Output of a DFT surrogate:

MgMnTe2 (P3m1), 300 K / ML-r²SCAN+rVV10 / isotopically pure lattice thermal conductivity 9.7 W/(m K)
BaCaMgSbP (Cmc2_1), 300 K / ML-r²SCAN+rVV10 / isotopically pure lattice thermal conductivity 2.57 W/(m K)
RuTeO3 (Pnma), 300 K / ML-r²SCAN+U / isotopically pure lattice thermal conductivity 5.8 W/(m K)
Ba2CoSbO6 (I4/mmm), 300 K / ML-r²SCAN+U / isotopically pure lattice thermal conductivity 5.2 W/(m K)
Ba2TeSe5 (Pmmn), at 300 K / ML-r2SCAN meta-GGA / isotopically pure lattice thermal conductivity 0.71 W/(m K)
Sc3MoO6 (R-3), 300 K / ML-r²SCAN+U / isotopically pure lattice thermal conductivity 13.6 W/(m K)
CdIn2SeS3 (I4/mmm), 300 K / ML-r2SCAN meta-GGA / isotopically pure lattice thermal conductivity 3.5 W/(m K)
Mg2AsO4Cl (Pbcm), at 300 K / ML-r2SCAN meta-GGA / isotopically pure lattice thermal conductivity 5.3 W/(m K)
Li2MnF6 (P21212), at 300 K / ML-r2SCAN meta-GGA / isotopically pure lattice thermal conductivity 2.17 W/(m K)
CuRuCl6 (R-3), 300 K / ML-r2SCAN meta-GGA / isotopically pure lattice thermal conductivity 2.11 W/(m K)
Lu(OH)2Cl (Pnma), temperature: 300 / ML-r2SCAN meta-GGA / mean lattice thermal conductivity with one isotope of each element at 300 K by the Boltzmann equation in r2SCAN 4.8 W/(m K)
kesterite Ag2CdSnS4, temperature: 300 / ML-r²SCAN+rVV10 / mean lattice thermal conductivity with one isotope of each element at 300 K by the Boltzmann equation in r2SCAN 0.52 W/(m K)
RbHg2AlSe4 (I-4) / ML-r2SCAN meta-GGA / mean lattice thermal conductivity with one isotope of each element at 300 K by the Boltzmann equation in r2SCAN 0.307 W/(m K)
ZnBe2O3 (Cmc2_1), 300 K / ML-r²SCAN+rVV10 / isotopically pure lattice thermal conductivity 33 W/(m K)
AcScCl3 (C2/m) / ML-r²SCAN+rVV10 / mean lattice thermal conductivity with one isotope of each element at 300 K by the Boltzmann equation in r2SCAN 2.81 W/(m K)
CaNaCoF6 (P-1), 300 K / ML-r²SCAN+U / isotopically pure lattice thermal conductivity 1.56 W/(m K)
YCu4Au3O12 (Im-3), 300 K / ML-r2SCAN meta-GGA / isotopically pure lattice thermal conductivity 9.5 W/(m K)
Li3CaV4F24 (C2/m), at 300 K / ML-r²SCAN+U / isotopically pure lattice thermal conductivity 0.97 W/(m K)
MnP4O11 (P-1), 300 K / ML-r²SCAN+U / isotopically pure lattice thermal conductivity 1.34 W/(m K)
BaMo2O2(As2O7)2 (P21/c), at 300 K / ML-r²SCAN+U / isotopically pure lattice thermal conductivity 1.29 W/(m K)
Ca2AcNbN4 (Pmn2_1) / ML-r2SCAN meta-GGA / mean lattice thermal conductivity with one isotope of each element at 300 K by the Boltzmann equation in r2SCAN 8.0 W/(m K)
AgGa2SbSe2 (I-4m2), 300 K / ML-r²SCAN+rVV10 / isotopically pure lattice thermal conductivity 1.89 W/(m K)
Ba3Bi2O6 (F23) / ML-r2SCAN meta-GGA / mean lattice thermal conductivity with one isotope of each element at 300 K by the Boltzmann equation in r2SCAN 0.71 W/(m K)
Sb2TeSe2 (C2/m) / ML-r²SCAN+rVV10 / mean lattice thermal conductivity with one isotope of each element at 300 K by the Boltzmann equation in r2SCAN 1.08 W/(m K)
KRbGa2O4 (R3m), at 300 K / ML-r2SCAN meta-GGA / isotopically pure lattice thermal conductivity 1.54 W/(m K)
Ag2ZnGa2S5 (Cm), 300 K / ML-r2SCAN meta-GGA / isotopically pure lattice thermal conductivity 1.85 W/(m K)
NP2 (P2_1/c), 300 K / ML-r2SCAN meta-GGA / isotopically pure lattice thermal conductivity 15.2 W/(m K)
Ag2CdSiTeS3 (Cm) / ML-r2SCAN meta-GGA / mean lattice thermal conductivity with one isotope of each element at 300 K by the Boltzmann equation in r2SCAN 0.62 W/(m K)
Ca3GaP3 (Pnma), temperature: 300 / ML-r2SCAN meta-GGA / mean lattice thermal conductivity with one isotope of each element at 300 K by the Boltzmann equation in r2SCAN 2.69 W/(m K)
CeAgSe2 (Pnnm), 300 K / ML-r²SCAN+rVV10 / isotopically pure lattice thermal conductivity 0.84 W/(m K)
CsAgTe (R-3), temperature: 300 / ML-r2SCAN meta-GGA / mean lattice thermal conductivity with one isotope of each element at 300 K by the Boltzmann equation in r2SCAN 0.41 W/(m K)
PrSeCl (P2_1/c), temperature: 300 / ML-r²SCAN+rVV10 / mean lattice thermal conductivity with one isotope of each element at 300 K by the Boltzmann equation in r2SCAN 1.99 W/(m K)